formula, symmetry, theory, incompressibility [GPa]
monoclinic GaY4SeS2, P2/m, ML-r2SCAN+rVV10, 81
tetragonal Ir3Pu2Gd3K6CsO24, P4/nmm, ML-r2SCAN, 108
Mg2Zn6Ga7, P-421m, ML-r2SCAN, 68
orthorhombic ZnAg2Mg3, Pmmn, ML-r2SCAN, 65
hexagonal Mn3NaAs4O12, P63mc, ML-r2SCAN+U, 62
PaHfCo2, P21/m, ML-r2SCAN, 142
monoclinic TlScO4H2, C2/c, ML-r2SCAN+rVV10, 108
orthorhombic Ti2Ge2N, Fmmm, ML-r2SCAN, 136